Surrogate-model predictions

{"compound": "α-quartz SiO2", "system": "vacancy-mediated P diffusion on the O sublattice, q = -1", "method": "ML-estimated HSE06 hybrid DFT", "migration barrier [eV]": 4.98}